Surrogate-model predictions

[ML-estimated r²SCAN+rVV10] Rb2S(110) [Fm-3m] on a GdAlO3(001) [Pnma] substrate: interfacial work of separation = 0.76 J/m²
[ML-estimated r²SCAN+rVV10] Pm-3m ScPt(110) on P63/mmc Dy(0001): interfacial work of separation = 2.62 J/m²